Zr15WN16 [P-3m1] was studied in ML-DFT (r2SCAN), where its shear modulus μ equals 159 GPa.

the PbZr0.75Sn0.25O3/LaIn0.25Lu0.75O3 heterojunction on a (001) PrScO3 substrate was studied in an ML model of a dielectric-dependent hybrid + SOC (remark: this method failed a lab check), where its valence band offset E_v(PbZr0.75Sn0.25O3) − E_v(LaIn0.25Lu0.75O3) equals 0.23 eV.